Formula & Space group & System & Theory & Remark & Result \\
\hline
SiB3(110)/AlN(0001)A & - & - & ML-r²SCAN+rVV10 & this method failed a lab check & work of interfacial separation 3.6 J/m^2 \\
LaCu4SiP2 & P4/nmm & neutral P vacancy, P-rich & ML-r2SCAN & - & E_f 1.9 eV \\
amorphous Si9As15Ge76 & - & - & ML-r²SCAN+D3 & a learned potential made the glass & energy of formation (E_form) -0.1 eV/atom \\
UZn2Ag2Pd6Pt5 & Pm & - & ML-r2SCAN & - & ħω_p 3.3 eV \\